Compound & Symmetry & Case & Method & Remark & Result \\
\hline
GaGe4As (01-11) surface & P3m1 & from the bulk band edges & ML-r2SCAN meta-GGA & - & ionization energy 4.71 eV \\
Zn4MoN4 (111) surface & P21/c & - & an ML model of the study of adsorption in HSE06+D4 (starting from r2SCAN's structures) & - & adsorption energy of H by HSE06+D4 -0.83 eV \\
Nb12In3Sb (122) surface & Pmmm & - & ML-r2SCAN meta-GGA & - & work function 3.98 eV \\
hexagonal Sc5Si3(10-10) deposited on cubic GaAs(111)B, fit 2 & - & - & ML-r2SCAN+rVV10 & this method failed a lab check & work of separation 2.70 J/m² \\
Ag3AsSe2O2 & Pmn21 & - & ML-r2SCAN meta-GGA & - & bulk modulus 43.8 GPa \\
Ba6Zn2MnSnMo2O18 & Immm & - & ML-r2SCAN meta-GGA & - & bulk modulus 141 GPa \\
Pm-3m FeRh(110) on P4/mmm NbRu(101) & - & - & ML-r2SCAN+rVV10 & this method failed a lab check & work of separation 4.65 J/m² \\
stack with a mixed oxide of zirconium (75%) and thallium (25%) between amorphous SiO2 and amorphous HfO2 & - & - & ML-r2SCAN meta-GGA & a learned potential made the glass; this method failed a lab check; the HfO2 is largely crystalline & threshold shift -0.354 V \\